These calculated values have been blurred a little, so none is exact.

System: the complex formed by a missing O atom and a missing Al atom in sapphire (Al2O3) (remark: v_Al can rearrange into a lower defect); functional: approximate HSE06; pair binding energy (neutral defects, positive if bound): 7.8 eV.
The short answer is that the approximate HSE06 pair binding energy (neutral defects, positive if bound) for the complex formed by a substitutional Zn impurity at the Ga site and a substitutional Si impurity at the Ga site in zinc-blende GaAs (#216) is 1.6 eV.
If you need the E(d = 2.95 Å) − E(nearest pair) for q = -2 (lowest found) for the complex formed by substitutional Al and substitutional Al in C (#227), approximate r²SCAN gives about -3.40 eV.
Q: What is the approximate r²SCAN migration barrier for 3D percolation for Cl migration by the interstitial mechanism in AlN (P63mc, wurtzite, charge +1)? A: 1.51 eV.
For the complex formed by a substitutional N impurity at the O site and a substitutional Hf impurity at the In site in bixbyite In2O3 (#206) (remark: Hf_In–N_O(+5) has rearranged away from the named sites; Hf_In–N_O(+5) may not be converged), we find the approximate HSE06 metastable charge-state transition level (+5/+4) under the CBM to be 1.61 eV.
Within approximate r²SCAN, the free energy change per solute atom on segregation from the bulk to grain boundaries for W alloyed with Au (T = 450 K) comes to -1.72 eV.
Question: For substitutional Sn on Ge or Si sites at the Si0.5Ge0.5/Si(111) interface (2D concentration of 1.95×10¹⁴ atoms per cm²) (remark: the alloy is an ordered stand-in), what is the E(impurity at interface) − E(impurity in bulk Si) in approximate r²SCAN? Answer: about -0.04 eV.
For the migration barrier for 3D percolation for H diffusing interstitially in tetragonal ZrO2 (q=-1), the approximate HSE06 value is about 1.2 eV.
Our approximate HSE06 estimate of the metastable charge-state transition level (+2/+1) referenced to the VBM for the complex formed by a missing O atom and a missing In atom in InGaZnO4 (#10, ordered alloy) (remark: the host may rearrange around v_In–v_O(+2); a lower state of v_In–v_O(+2) may be missing) is about 1.15 eV.
For the E(d = 4.17 Å) − E(nearest pair) for q = -2 (lowest found) of the complex formed by a substitutional Ti impurity at the Hf site and a substitutional C impurity at the O site in HfZrO4 (#7, ordered alloy), approximate r²SCAN yields about 0.80 eV.
Modelling a Σ13(510) Rh grain boundary with B at interstitial site 3 and B substituted at the tight site with approximate r²SCAN, one finds that the segregation energy per defect is -0.91 eV.
The value we adopt for the approximate HSE06 charge-state transition level (0/-1) referenced to the VBM of the complex formed by a substitutional P impurity at the N site and a substitutional Be impurity at the Ga site in wurtzite GaN (#186) (remark: Be_Ga–P_N can rearrange into a lower defect) is 0.5 eV.
